Estimated by a model fitted to DFT

[surrogate r2SCAN+rVV10] ThOSe(001) (P4/nmm) covered by ZrO2(001) (P42/nmc): ideal work of separation = 0.34 J m⁻²
[surrogate r2SCAN+rVV10] Ta2O5(100) (C2/c) covered by CrB(010) (Cmcm) (remark: this method failed a lab check: work of separation): ideal work of separation = 2.93 J m⁻²